Surrogate-model predictions

Interstitial Nb (Nbᵢ) diffusion in wurtzite ZnO (charge state +3) was studied in ML-predicted r2SCAN meta-GGA, where its migration barrier equals 1.13 eV.
Interstitial Y (Yᵢ) diffusion in zinc-blende ZnSe (charge state +3) was studied in surrogate HSE06 hybrid DFT, where its migration barrier equals 1.39 eV.
Ti migration by the interstitial mechanism in ZnS in F-43m (zinc-blende, charge +2) was studied in estimated HSE06 hybrid DFT, where its migration barrier equals 1.25 eV.
Within ML-r2SCAN meta-GGA, the Ni–vacancy pair moving on the Ga sublattice in zinc-blende GaSb (charge state -2) is found to have a migration barrier of 1.58 eV.
Interstitial Bi (Biᵢ) diffusion in tetragonal SrTiO₃ (charge state +3) was studied in ML-predicted r2SCAN meta-GGA, where its migration barrier equals 1.63 eV.
Interstitial Ar (Arᵢ) diffusion in wurtzite AlN (charge state 0) was studied in ML-predicted r2SCAN meta-GGA, where its migration barrier equals 0.88 eV.
Fe migration by the interstitial mechanism in Cu2O in Pn-3m (cuprite, charge +3) was studied in ML-HSE06 hybrid DFT, where its migration barrier equals 0.65 eV.
Within surrogate r2SCAN meta-GGA, the C–vacancy pair moving on the As sublattice in zinc-blende AlAs (charge state 0) is found to have a migration barrier of 2.55 eV.
Within estimated HSE06 hybrid DFT, interstitial C (Cᵢ) diffusion in zinc-blende CdTe (charge state 0) is found to have a migration barrier of 0.83 eV.
Ga migration by the vacancy mechanism in Si3N4 in P63/m (β-phase, on N's site, paired with a vacancy of N, charge +3) was studied in ML-estimated r2SCAN meta-GGA, where its migration barrier equals 3.88 eV.
Within surrogate HSE06 hybrid DFT, interstitial Co (Coᵢ) diffusion in bixbyite Y₂O₃ (charge state -1) is found to have a migration barrier of 1.21 eV.
Interstitial Ge (Geᵢ) diffusion in diamond-cubic Si (charge state +1) was studied in ML-estimated r2SCAN meta-GGA, where its migration barrier equals 0.98 eV.
Within ML-estimated r2SCAN meta-GGA, interstitial Ni (Niᵢ) diffusion in diamond-cubic C (charge state +1) is found to have a migration barrier of 0.87 eV.
Ga migration by the vacancy mechanism in NiSi2 in Fm-3m (fluorite-type, on Ni's site, paired with a vacancy of Ni) was studied in ML-estimated r2SCAN meta-GGA, where its migration barrier equals 3.46 eV.
Within ML-estimated HSE06 hybrid DFT, Cr migration by the interstitial mechanism in GaN in P63mc (wurtzite, charge +1) is found to have a migration barrier of 1.43 eV.
Interstitial As (Asᵢ) diffusion in ordered crystalline InGaZnO₄ (charge state +1) was studied in ML-estimated r2SCAN meta-GGA, where its migration barrier equals 0.91 eV.
The Te–vacancy pair moving on the O sublattice in rhombohedral LiTaO₃ (charge state 0) was studied in surrogate HSE06 hybrid DFT, where its migration barrier equals 3.73 eV.
The I–vacancy pair moving on the C sublattice in 3C-SiC (charge state -1) was studied in ML-predicted r2SCAN meta-GGA, where its migration barrier equals 4.87 eV.
Within ML-predicted r2SCAN meta-GGA, interstitial F (Fᵢ) diffusion in anatase TiO₂ (charge state -1) is found to have a migration barrier of 0.61 eV.
The Re–vacancy pair moving on the N sublattice in rock-salt TiN was studied in ML-estimated r2SCAN meta-GGA, where its migration barrier equals 3.71 eV.
Within ML-estimated HSE06 hybrid DFT, the Hf–vacancy pair moving on the Zn sublattice in zinc-blende ZnTe (charge state -2) is found to have a migration barrier of 1.62 eV.
Sn migration by the interstitial mechanism in CaF2 in Fm-3m (fluorite-type, charge 0) was studied in estimated r2SCAN meta-GGA, where its migration barrier equals 0.89 eV.
Interstitial Ga (Gaᵢ) diffusion in rutile GeO₂ (charge state +3) was studied in estimated r2SCAN meta-GGA, where its migration barrier equals 0.27 eV.
Interstitial Cl (Clᵢ) diffusion in monoclinic ZrO₂ (charge state +3) was studied in ML-predicted r2SCAN meta-GGA, where its migration barrier equals 2.11 eV.
Within estimated r2SCAN meta-GGA, the Mn–vacancy pair moving on the Al sublattice in corundum Al₂O₃ (charge state -1) is found to have a migration barrier of 2.89 eV.
Within ML-estimated r2SCAN meta-GGA, the I–vacancy pair moving on the O sublattice in α-quartz SiO₂ (charge state +1) is found to have a migration barrier of 4.91 eV.
Interstitial Pd (Pdᵢ) diffusion in bulk 2H-WSe₂ (charge state +2) was studied in surrogate HSE06 hybrid DFT, where its migration barrier equals 1.13 eV.
Within ML-predicted r2SCAN meta-GGA, the K–vacancy pair moving on the In sublattice in bixbyite In₂O₃ (charge state -5) is found to have a migration barrier of 2.25 eV.
Within estimated r2SCAN meta-GGA, Mg migration by the interstitial mechanism in Ge in Fd-3m (diamond-cubic, charge 0) is found to have a migration barrier of 1.09 eV.
Within estimated HSE06 hybrid DFT, the Y–vacancy pair moving on the Be sublattice in wurtzite BeO (charge state -1) is found to have a migration barrier of 2.45 eV.